Rough figures, taken from calculations and perturbed at random.

The approximate HSE result for the segregation energy E_seg from the In0.25Ga0.75As interior of interfacial Sn occupying Ga or In lattice sites in the In0.25Ga0.75As/GaAs(001) heterostructure (sheet concentration of 1.56×10¹⁴ atoms/cm²) is 0.06 eV.
In the case of Pb replacing Ge or Si at the interface between Ge and the Si(111) substrate (sheet concentration of 1.95×10¹⁴ atoms/cm²), the interface segregation energy E_seg with respect to bulk Ge from approximate r²SCAN is -0.13 eV.
The predicted segregation energy E_seg from the GaN interior for As in place of N at the interface of AlN on GaN(0001) (2.85×10¹⁴ per cm²), using approximate HSE, is about 0.02 eV.
The segregation energy E_seg from the GaN interior obtained with approximate r²SCAN for In0.25Ga0.75N on (0001) GaN with As substitution for N at the interface (sheet concentration of 2.85×10¹⁴ atoms/cm²) is about -0.5 eV.
Approximate r²SCAN segregation energy E_seg from the Si0.5Ge0.5 interior for Ga in place of Ge or Si at the interface of Si0.5Ge0.5 on Si(110) (0.6×10¹⁴ per cm²) (remark: the alloy is an ordered stand-in): about 0.0 eV.
Density functional theory with approximate HSE puts the segregation energy E_seg from the GaAs interior for interstitial Cu at the AlAs/GaAs(001) interface (sheet concentration of 1.56×10¹⁴ atoms/cm²) at -0.2 eV.
Based on approximate HSE, the segregation energy E_seg from the Si0.75Ge0.25 interior for As in place of Ge or Si at the interface of Si0.75Ge0.25 on Si(110) (1.19×10¹⁴ per cm²) (remark: the alloy is an ordered stand-in) is estimated at 0.04 eV.
For interfacial Te occupying As or P lattice sites in the In0.5Ga0.5As/InP(001) heterostructure (sheet concentration of 0.72×10¹⁴ atoms/cm²), the approximate r²SCAN segregation energy E_seg from the In0.5Ga0.5As interior is 0.09 eV.
With approximate HSE, the segregation energy E_seg from the InP interior for Cu as an interstitial at the interface of In0.5Ga0.5As on InP(001) (1.43×10¹⁴ per cm²) is 0.04 eV.
The approximate r²SCAN value of the segregation energy E_seg from the GaN interior for interfacial Sn occupying Ga or In lattice sites in the In0.25Ga0.75N/GaN(0001) heterostructure (sheet concentration of 0.95×10¹⁴ atoms/cm²) is about -0.31 eV.
